Please note that all values here are machine-learned estimates of the indicated method's results, not actual calculations or measurements. Some random noise has been added.

Estimated r2SCAN puts the interfacial work of separation (both surfaces relaxed, impurity retained by the one that binds it more strongly) for Ta(110)/ZrN(001) (rock salt structure) with N at 5.7 atoms per nm² between film and substrate (remark: not checked against measurements) at about 1.9 J/m2.
This section concerns Sb(0001) on wurtzite-type GaN(11-20) with C at a dose of 8.8e14 cm^-2 trapped beneath the film (remark: this method failed its lab check), whose work of separation (relaxed separated slabs minus the joined interface, per unit area, with the impurity on its preferred side) in estimated r2SCAN+rVV10 is 0.24 J/m².
Turning to substitutional S on the Si site paired with an extra Pt atom between lattice sites at nearest-neighbour distance in SiGe (F-43m), the estimated HSE06 binding energy (drop in energy from two distant neutral defects to one neutral pair) amounts to 1.2 eV.
Note that the estimated HSE06 defect-pair binding energy (all species neutral, positive for attraction) for Hf0.5Zr0.5O2 in hafnia's polar orthorhombic form, with Hf and Zr in alternate (001) planes with a single H atom replacing O sitting right next to In at a site normally held by Hf is 1.0 eV.
As for one As atom in place of a host C atom in the first coordination shell of Sc substituting for Si in SiC (P63mc), the binding energy (cost of moving the two defects far apart, all species neutral) with estimated HSE06 comes out at about 2.07 eV.
When one As atom in place of a host Si atom at the boundary between Si(111) and a film of Zr2Cu (relaxed from COD 1524981) (remark: an idealized interface) is treated with estimated r2SCAN, the interface segregation energy (referenced to the dopant inside the semiconductor, negative if the best interface site attracts it) is -0.5 eV.
For the S_i defect located at the Si(111)/HfH2 boundary (remark: an idealized interface), estimated r2SCAN gives the interface segregation energy (referenced to the dopant inside the semiconductor, negative if the best interface site attracts it) as about -3.36 eV.
What does estimated r2SCAN give for the segregation energy (dopant energy at the best interface site minus that inside the semiconductor) of Te at a site normally held by Ge at the interface of Ge(111) with an overlayer of Zr3Si2 (U3Si2 type) (remark: an idealized interface)? about -2.7 eV.
In the case of Re(0001) on MoO2(010) (tugarinovite structure) with a sheet density of 7.4e14 O atoms per cm² between them (remark: not checked against measurements), the work of adhesion (energy per area to part the interface into relaxed surfaces, leaving the impurity where the energy is lower) from estimated r2SCAN is about 0.6 J/m2.
The estimated HSE06 functional places the binding energy (drop in energy from two distant neutral defects to one neutral pair) for SiGe containing Na occupying one Ge site and the Be_Si substitutional defect as nearest neighbours at about 2.0 eV.
For the relaxed adhesion energy (work per area to split the interface, minimized over which surface keeps the impurity) of Ca(001) in contact with Ga2O3(100) (β-gallia structure) across an interface containing an amount of Mg equivalent to 0.83 ML (remark: this method failed a lab check: a work of adhesion's change between two substrates), estimated r2SCAN+rVV10 yields 1.7 J/m².
Turning to the first-neighbour pair formed by interstitial Li and one Cd atom in place of a host Sn atom in SnO, the estimated HSE06 pair binding energy (neutral charge states, negative if unbound) amounts to 1.3 eV.
Estimated minimum segregation energy (interface minus semiconductor interior, at the most favourable site) for one Ag atom in an interstitial position sitting between the RhIn film and the Si(001) surface (remark: an idealized interface) (estimated r2SCAN): -2.1 eV.
The interstitial binding energy (relative to the existing neutral cluster and a distant neutral interstitial, positive if bound) for an interstitial H atom added to a complex of one vacancy and three Al on adjoining lattice sites in Ge, according to estimated HSE06, is about 2.4 eV.
For N at an interstitial site in the interfacial region of Cr (bcc)/Si(001) (remark: an idealized interface), the bulk-to-interface transfer energy (dopant energy at the best interface site minus that in the semiconductor) expected from estimated r2SCAN is about -1.26 eV.
For reference, the estimated HSE06 pair binding energy (energy of the isolated neutral defects minus that of the neutral pair) for the 1NN complex of interstitial Zn with an interstitial C atom in CeO2 is 2.83 eV.
